# Learned estimates of DFT results (not first-principles results)

| formula | space group | functional | estimated band gap with spin-orbit coupling [eV] |
|---|---|---|---|
| BiSc2SbO8 | Cmmm | ML-hybrid DFT (HSE06) | 2.1 |